Surrogate-model predictions

Crystal; Symmetry; System; Theory; Pairing energy ((La_Hf–Si_O)′ from La_Hf′ + Si_O^{×}, energy cost of separating the pair) [eV]
HfO2; Pca21; La on Hf's site next to Si on O's site; ML-HSE; 0.57